Estimates, from a fitted model

Columns: ML-estimated enthalpy of formation ΔH_f [eV/atom]; ML-estimated Debye temperature [K]
Ce2.91Eu0.09AlN0.95: -0.87, 243
Co3Ge [P63/mmc]: -0.13, 390
Nd₂O₂(SeO₄): -2.66, 387
Zn3Ag4Cl10: -1.05, 147
ScPSe₄: -0.87, 201
HgCK₂: 0.06, 156
Y₂Te₃Os₂Se₄: -0.84, 184
BaAlIrO4F: -2.55, 348